Machine-learning estimates, not calculations

Pmmn RuB2(100) on Pm-3m TlBr(110) | ML-estimated r2SCAN+rVV10 (remark: this method failed a lab check: work of separation) | interfacial work of separation: 0.95 J/m^2
Au(001)/YAlO3(010) interface | ML-estimated r2SCAN+rVV10 (remark: this method failed a lab check: a work of adhesion's change between two substrates) | interfacial work of separation: 1.57 J/m^2
hexagonal Nb3Se4(11-20) grown on tetragonal LiOH(001) | ML-estimated r2SCAN+rVV10 (remark: this method failed a lab check: work of separation) | interfacial work of separation: 0.19 J/m^2
NiAs-type RhTe(10-10) grown on cubic ZrIr3(100) | ML-estimated r2SCAN+rVV10 | interfacial work of separation: 3.13 J/m^2
tetragonal K2PdCl4(111) grown on orthorhombic Sr2PdO3(001) | ML-estimated r2SCAN+rVV10 | interfacial work of separation: 0.33 J/m^2
hexagonal Ta4AlC3(0001) grown on cubic SrS(100) | ML-estimated r2SCAN+rVV10 (remark: this method failed a lab check: work of separation) | interfacial work of separation: 1.08 J/m^2
Pbcn W2C(010) on Pm-3m LaZn(110) | ML-estimated r2SCAN+rVV10 | interfacial work of separation: 3.64 J/m^2
Im-3m Cs(110) on R-3c LaAlO3(10-14) | ML-estimated r2SCAN+rVV10 (remark: this method failed a lab check: work of separation) | interfacial work of separation: 0.48 J/m^2
CoAl(110)/TiAl-terminated Ti3AlN(111) interface | ML-estimated r2SCAN+rVV10 (remark: this method has passed no lab check, and failed one on pairs that react) | interfacial work of separation: 4.22 J/m^2
cubic Ir(111) grown on cubic HfRu(110) | ML-estimated r2SCAN+rVV10 | interfacial work of separation: 5.2 J/m^2
bcc W(110) grown on trirutile MgSb2O6(100) | ML-estimated r2SCAN+rVV10 (remark: this method failed a lab check: work of separation) | interfacial work of separation: 3.72 J/m^2
β-W(100) grown on B20 PdGa(110) | ML-estimated r2SCAN+rVV10 | interfacial work of separation: 4.18 J/m^2
orthorhombic RuB2(100) grown on fcc Pd(110) | ML-estimated r2SCAN+rVV10 | interfacial work of separation: 4.33 J/m^2
A15 Nb3Te(111) grown on orthorhombic Zr2Se(010) | ML-estimated r2SCAN+rVV10 | interfacial work of separation: 2.93 J/m^2
I-4 Ni3P(100) on P21/c XeF3(11-1) | ML-estimated r2SCAN+rVV10 (remark: this method failed a lab check: work of separation) | interfacial work of separation: 3.08 J/m^2
CsCl-type NdZn(111) grown on cubic Sc3InN(100) | ML-estimated r2SCAN+rVV10 | interfacial work of separation: 2.31 J/m^2